Machine-learning estimates, not calculations

[ML-estimated r2SCAN+rVV10] film of cubic Ir(110) on cubic Sc₃InN(110): work of separation per unit area = 4.6 J m-2
[ML-estimated r2SCAN+rVV10] I41/amd TiO2(101) on C2/c LiTa3O8(110): work of separation per unit area = 0.4 J m-2
[ML-estimated r2SCAN+rVV10] film of tetragonal CuMnAs(001) on orthorhombic Hf₃AlN(001): work of separation per unit area = 3.4 J m-2
[ML-estimated r2SCAN+rVV10] I-42m Cu2ZnSiTe4(110) on Pa-3 PtAs2(110): work of separation per unit area = 1 J m-2
[ML-estimated r2SCAN+rVV10] Tl(0001) on HfGeO4(001) (scheelite structure) (remark: this method failed a lab check: a work of adhesion's change between two substrates): interface separation energy = 0.5 J m-2
[ML-estimated r2SCAN+rVV10] film of cubic HfO₂(111) on tetragonal CuAlS₂(101): work of separation per unit area = 1.4 J m-2
[ML-estimated r2SCAN+rVV10] film of cubic ThN(100) on NaCl-type NdTe(100): work of separation per unit area = 1.1 J m-2
[ML-estimated r2SCAN+rVV10] Pb(111) on top of CaSnO₃(001) (orthorhombic perovskite type) (remark: this method failed a lab check: a work of adhesion's change between two substrates): interface separation energy = 0.8 J m-2
[ML-estimated r2SCAN+rVV10] film of tetragonal Ba₂SnO₄(001) on rhombohedral Ba₂PCl(10-14): work of separation per unit area = 0.6 J m-2
[ML-estimated r2SCAN+rVV10] Sn(100) on GeO2(101) (rutile structure) (remark: this method failed a lab check: a work of adhesion's change between two substrates): interface separation energy = 0.9 J m-2
[ML-estimated r2SCAN+rVV10] film of β-Co(110) on B2 TmTl(110): work of separation per unit area = 3.1 J m-2
[ML-estimated r2SCAN+rVV10] film of tetragonal V₃B₂(110) on cubic NbN(100): work of separation per unit area = 3.9 J m-2